Estimates, from a fitted model

compound | ML-estimated fundamental band gap [eV]
Cu2GeSe2.47S0.53, 1.07
Cr$_{0.51}$In$_{1.53}$Se$_3$, 1.13
Ba2SmLuS5, 2.68
Ba2 In1 O6 Sb1 [P2$_1$/c], 3.13
Ge3 N5 Sc1, 3.31
NaBi(SnS3)2, 1.43
Cu3 La1 Te4 Tl1 [P$\bar{4}$3m], 0.71
As2 Eu2 K2 S9 Tl2, 1.63